Surrogate-model predictions

Crystal	Space group	System	Functional	Remark	Result
germanium	-	zinc–iron complex (Zn_Ge–Fe_i)	ML-predicted HSE06	-	E_b ((Zn_Ge–Fe_i)[-] formed from Zn_Ge[2-] + Fe_i[+], > 0 is attractive) 0.82 eV
monoclinic hafnium dioxide	P21/c	Sr_i diffusion, 2+ charge state	ML-predicted r²SCAN	-	migration barrier 2.39 eV
4H-silicon carbide	-	bismuth–phosphorus complex (Bi_Si–P_C)	ML-predicted HSE06	-	E_b (neutral pair from neutral constituents, > 0 is attractive) 1.48 eV
zinc(II) oxide	-	sodium–yttrium complex (Na_Zn–Y_Zn)	surrogate HSE06	-	E_b (neutral pair from neutral constituents, > 0 is attractive) 3.03 eV
alpha-aluminium oxide	-	molybdenum–copper complex (Mo_Al–Cu_i)	surrogate HSE06	shallow levels aren't counted	(2+/+) defect level above the top of the valence band 3.94 eV
GaN	P63mc	As migration by the interstitial mechanism, wurtzite, charge +5	estimated HSE06	-	migration barrier 2.11 eV
InGaZnO4	P2/m	Al on Ga's site next to Hf on Ga's site, an ordered alloy	ML-estimated HSE06	-	E_b ((Al_Ga–Hf_Ga)[+] formed from Al_Ga[0] + Hf_Ga[+], > 0 is attractive) 0.08 eV
quartz (silicon dioxide)	P3221	silver–copper complex (Ag_Si–Cu_i)	ML-HSE06	shallow levels aren't counted	(-/2-) defect level above the top of the valence band 4.3 eV
carbon	Fd-3m	sodium interstitial defect complexed with a vanadium interstitial defect	ML-predicted HSE06	-	E_b (Fermi level at the valence band maximum, > 0 is attractive) -1.23 eV
indium(III) phosphide	-	chlorine–sodium complex (Cl_P–Na_i)	estimated HSE06	-	E_b ((Cl_P–Na_i)[+] formed from Cl_P[0] + Na_i[+], > 0 is attractive) 0.14 eV
bixbyite In2O3	Ia-3	Mn on In's site next to interstitial O	surrogate HSE06	shallow levels aren't counted	(+/0) defect level above the top of the valence band 1.39 eV
m-zirconium oxide	-	gallium–manganese complex (Ga_O–Mn_i)	ML-predicted HSE06	-	E_b ((Ga_O–Mn_i)[0] formed from Ga_O[-] + Mn_i[+], > 0 is attractive) 1.39 eV
cadmium telluride	-	bromine–oxygen complex (Br_Te–O_i)	ML-estimated HSE06	-	E_b (neutral pair from neutral constituents, > 0 is attractive) 0.3 eV
hexagonal boron nitride	-	selenium–copper complex (Se_N–Cu_i)	ML-predicted HSE06	shallow levels aren't counted	(2+/+) defect level above the top of the valence band 2.65 eV
MgO	Fm-3m	Pt migration by the interstitial mechanism, rock-salt, charge 0	ML-r²SCAN	-	migration barrier 0.87 eV
wurtzite AlN	P63mc	Si on Al's site next to interstitial Ni	estimated HSE06	-	E_b ((Si_Al–Ni_i)[-] formed from Si_Al[-] + Ni_i[0], > 0 is attractive) 1.32 eV
cubic scandium(III) oxide	Ia-3	antimony–vacancy complex (Sb_Sc–Va_O)	ML-HSE06	-	E_b (neutral pair from neutral constituents, > 0 is attractive) 1.32 eV
beta-gallia	C2/m	aluminum–fluorine complex (Al_Ga–F_i)	ML-estimated HSE06	shallow levels aren't counted	(0/-) defect level above the top of the valence band 1.37 eV
silicon	-	platinum–nitrogen complex (Pt_Si–N_i)	ML-predicted HSE06	-	E_b ((Pt_Si–N_i)[+] formed from Pt_Si[0] + N_i[+], > 0 is attractive) 1.31 eV
HZO	Pc	gallium–zinc complex (Ga_Hf–Zn_Zr), long-range-ordered alloy	estimated HSE06	-	E_b ((Ga_Hf–Zn_Zr)[5-] formed from Ga_Hf[3-] + Zn_Zr[2-], > 0 is attractive) -0.5 eV
anatase titania	I41/amd	copper–nickel complex (Cu_Ti–Ni_i)	ML-predicted HSE06	-	E_b (Fermi level at the host's own trapped hole's level, > 0 is attractive) 0.49 eV
zircon-type hafnium orthosilicate	-	nickel–cobalt complex (Ni_Si–Co_i)	ML-HSE06	shallow levels aren't counted	(2-/3-) defect level above the top of the valence band 6.7 eV
fluorite calcium fluoride	-	copper–nitrogen complex (Cu_Ca–N_i)	estimated HSE06	-	E_b ((Cu_Ca–N_i)[2+] formed from Cu_Ca[0] + N_i[2+], > 0 is attractive) 1.24 eV
tetragonal strontium titanium oxide	I4/mcm	F_i diffusion, 1- charge state	ML-r²SCAN	-	migration barrier 1.08 eV
zinc telluride	-	hafnium atom occupying a zinc lattice site complexed with a vanadium interstitial defect	estimated HSE06	-	E_b (neutral pair from neutral constituents, > 0 is attractive) 0.68 eV
WC-type tantalum mononitride	P-6m2	diffusion of nitrogen-site silicon via nitrogen vacancies	ML-predicted r²SCAN	-	migration barrier 5.3 eV
zircon-type ZrSiO4	-	carbon–germanium complex (C_Zr–Ge_Si)	ML-predicted HSE06	-	E_b ((C_Zr–Ge_Si)[2+] formed from C_Zr[2+] + Ge_Si[0], > 0 is attractive) 0.6 eV
gallium(III) phosphide	-	diffusion of phosphorus-site selenium via phosphorus vacancies, 2+ charge state	ML-estimated r²SCAN	-	migration barrier 2.75 eV
gallium antimonide	-	chlorine–silicon complex (Cl_Sb–Si_Sb)	estimated HSE06	-	E_b (Fermi level in the middle of the gap, > 0 is attractive) 0.41 eV
zinc-blende GaAs	F-43m	Al on Ga's site next to interstitial Fe	estimated HSE06	shallow levels aren't counted	(+/0) defect level above the top of the valence band 0.74 eV
rhombohedral lanthanum aluminum oxide	R-3c	indium–scandium complex (In_Al–Sc_Al)	ML-estimated HSE06	shallow levels aren't counted	(2+/+) defect level above the top of the valence band 0.2 eV
2H-molybdenum(IV) sulfide	P63/mmc	silver–phosphorus complex (Ag_Mo–P_S)	surrogate HSE06	shallow levels aren't counted	(0/-) defect level above the top of the valence band 0.26 eV